Machine-learning estimates for materials that may not exist (not simulated directly):

ML-HSE06 + spin-orbit coupling run on In0.5Al0.5As/In0.5625Al0.3125Ga0.125As0.8125Sb0.1875 on AlAs0.9375Sb0.0625(001) (remark: this method failed a lab check) finished: conduction band offset (In0.5625Al0.3125Ga0.125As0.8125Sb0.1875 relative to In0.5Al0.5As) = -0.2 eV
ML-r2SCAN+rVV10 run on cubic KCl (100)/cubic Ba2MgWO6 (111) interface (remark: this method failed a lab check) finished: ideal work of separation (W_sep) = 0.7 J m-2
ML-r2SCAN with hybrid band edges run on a-Al0.9Si0.1O1.33N0.15/GaN stack (remark: a learned potential made the glass; this method failed a lab check) finished: conduction band offset (Al0.9Si0.1O1.33N0.15 relative to GaN) = 2.6 eV
ML-HSE06 hybrid DFT run on melt-quenched amorphous Si-Ga-Te-Ge (26 at.% Ga, 13 at.% Te and 10 at.% Ge, balance Si) (remark: a learned potential made the glass) finished: predicted energy gap excluding band tails = 1.8 eV
ML-r2SCAN meta-GGA run on melt-quenched amorphous Se-As-Ge (45 at.% As and 6 at.% Ge, balance Se) (remark: a learned potential made the glass) finished: εs = 11
ML-r2SCAN meta-GGA run on Ga2Eu3P4 (110) surface (space group C2/c, No. 15) finished: workfunction = 2.8 eV
ML-r2SCAN+rVV10 run on melt-quenched amorphous Te-Ge-As (33 at.% Ge and 10 at.% As, balance Te) (remark: a learned potential made the glass) finished: tensile modulus = 23 GPa
ML-r2SCAN+U run on Zr2PNO5F6 (space group I41md) finished: K0 = 37 GPa
ML-r2SCAN meta-GGA run on a-Al2O3 covered by Pt3Pb, with 4.5 interfacial O atoms per nm² (remark: a learned potential made the glass) finished: unrelaxed work of separation = 1.8 J m-2
ML-r2SCAN meta-GGA run on Pt5MnGe (001) surface (space group P4/mmm, No. 123) finished: r²SCAN adsorption energy of OOH = 3.3 eV
ML-HSE06 hybrid DFT run on MgCdNi2Se4 (space group I-42m), Mn on Ni's site (remark: further charges may be stable) finished: transition level ε(+/0) measured from the VBM = 0.2 eV
ML-r2SCAN meta-GGA run on amorphous SiO2/HfO2 with an oxide layer of 75% Sr and 25% Pb (remark: a learned potential made the glass; this method failed a lab check; the HfO2 is largely crystalline) finished: Vth change = -1.16 V
ML-r2SCAN meta-GGA run on IrV2Si (space group Immm, No. 71) (remark: without LO-TO splitting) finished: ω_max(Γ) = 357 1/cm
ML-r2SCAN meta-GGA run on a-SiO2/(Hg,Zr)Ox/a-HfO2 (interlayer with Hg:Zr = 50:50 and 3.6×10¹⁴ cations cm⁻²) (remark: a learned potential made the glass; this method failed a lab check; the HfO2 is largely crystalline) finished: Vth change = -0.56 V
ML-r2SCAN meta-GGA run on a-Al-P-Co (17 at.% P and 12 at.% Co, balance Al) (remark: a learned potential made the glass; the modulus is about 15% above a fully relaxed glass's) finished: tensile modulus = 111 GPa
ML-r2SCAN+rVV10 run on melt-quenched amorphous As-Ga-Te-Se (31 at.% Ga, 18 at.% Te and 10 at.% Se, balance As) (remark: a learned potential made the glass) finished: mass per unit volume = 5.1 g/cm3
ML-r2SCAN+rVV10 run on melt-quenched amorphous silicon magnesium tungsten oxide (Mg/(Si+Mg+W) = 0.19, W/(Si+Mg+W) = 0.14) (remark: a learned potential made the glass) finished: mass per unit volume = 3.1 g/cm3
ML-r2SCAN meta-GGA run on In2Y6CO (100) surface (space group Fm-3m, No. 225) finished: surface energy σ = 1.2 J m-2
ML-r2SCAN+rVV10 run on chalcopyrite CuAlTe2 (001)/orthorhombic CsPbBr3 (010) interface (remark: this method failed a lab check) finished: ideal work of separation (W_sep) = 0.2 J m-2
ML-r2SCAN+rVV10 run on Ag(001) on Al2SiO5(101) (andalusite structure) (remark: this method failed a lab check) finished: separation work = 0.6 J m-2
ML-r2SCAN meta-GGA run on Lu16Bi15NbO48 (space group P1) finished: ΔEf = -2.6 eV/atom
ML-r2SCAN+rVV10 run on U9Sc8Sb16 (space group P-6, No. 174) finished: predicted VBM–CBM gap = 0.0 eV
ML-r2SCAN with hybrid band edges run on a-Ti0.6Si0.4Se2/GaN stack (remark: a learned potential made the glass; this method failed a lab check) finished: conduction band offset (Ti0.6Si0.4Se2 relative to GaN) = 1.0 eV
ML-r2SCAN+rVV10 with HSE06 band edges run on Bi2EuS4 (space group Pnma, No. 62), Bi monovacancy (V(Bi)), in the growth regime where the defect forms most readily (remark: further charges may be stable) finished: formation energy (EF = Eg/2) = 0.7 eV
ML-r2SCAN+U run on UB4O8 (space group C2/c) (remark: without LO-TO splitting) finished: ω_max(Γ) = 1182 1/cm
ML-r2SCAN+rVV10 with HSE06 band edges run on tetragonal BaTiO3 (110)/cubic CaF2 (110) finished: valence band offset (BaTiO3 relative to CaF2) = 3.2 eV
ML-r2SCAN and r2SCAN+rVV10 run on Al2CaK2Se7 (space group Pc, No. 7) finished: static dielectric constant = 10
ML-r2SCAN+rVV10 run on GaNb (space group Immm, No. 71) finished: ΔEf = -0.4 eV/atom
ML-r2SCAN+rVV10 run on Ca2SrRaBa4Se8 (space group P2/m, No. 10), absolute temperature 300 K finished: monoisotopic lattice thermal conductivity = 3 W m⁻¹ K⁻¹
ML-r2SCAN meta-GGA run on a-HfO2 covered by crystalline IrMo, with 4.5 interfacial O atoms per nm² (remark: a learned potential made the glass; this method failed a lab check) finished: effective work function = 4.9 eV
ML-r2SCAN meta-GGA run on GeNiS (space group Pmn21, No. 31) finished: K0 = 120 GPa
ML-r2SCAN with HSE06 band edges run on Sr4Cu3O7 (space group Immm, No. 71), Sr self-interstitial (Sr(i)), in the growth regime where the defect forms most readily (remark: further charges may be stable) finished: formation energy (EF = Eg/2) = 4.8 eV